A fitted model's guesses for known or invented materials (not first-principles results)

ML-HSE06 hybrid DFT predicts that RbZnScTe3 (Cmcm) has an estimated bandgap energy of 1.63 eV.

ML-HSE06 hybrid DFT predicts that monoclinic Hg5Br2 (C2/m) has an estimated bandgap energy of 0.12 eV.

ML-G0W0 with spin-orbit coupling gives rhombohedral Cs2Na4Ba6Sr3Te12 (R3) an estimated bandgap energy of 3.25 eV.

ML-HSE06 hybrid DFT gives monoclinic Pd(HF2)F4 (C2/c) an estimated bandgap energy of 1.90 eV.

ML-HSE06 hybrid DFT predicts that HSrBiCl6 (Cmmm) has an estimated bandgap energy of 4.37 eV.

ML-HSE06 hybrid DFT gives YCl(NO3)2 (C2/m) an estimated bandgap energy of 4.78 eV.

ML-HSE06 hybrid DFT predicts that rhombohedral Cs9Ag3Sb2I6 (R-3m) has an estimated bandgap energy of 2.09 eV.

ML-HSE06 hybrid DFT predicts that BiMnSbSe2S2 (P21) has an estimated bandgap energy of 1.69 eV.

ML-HSE06 hybrid DFT gives trigonal Ta3Te2 (P-3m1) an estimated bandgap energy of 0.00 eV.

ML-HSE06 hybrid DFT gives Zn23SiSe18S6 (Cm) an estimated bandgap energy of 1.45 eV.

ML-HSE06 hybrid DFT predicts that rhombohedral Ta2Nb4GaTe2N3 (R-3m) has an estimated bandgap energy of 0.00 eV.

ML-HSE06 hybrid DFT predicts that triclinic TiGe8Si3S24 (P1) has an estimated bandgap energy of 2.64 eV.

ML-HSE06 hybrid DFT gives rhombohedral Mo3CoP4 (R-3m) an estimated bandgap energy of 0.00 eV.

ML-HSE06 hybrid DFT gives Ac2AlSbO6 (C2/m) an estimated bandgap energy of 3.23 eV.

ML-HSE06 hybrid DFT gives NiSmO(AlO3) (Pmc21) (remark: 4f levels left out) an estimated bandgap energy of 4.12 eV.

ML-HSE06 hybrid DFT predicts that cubic MgHfRuIr (F-43m) has an estimated bandgap energy of 0.00 eV.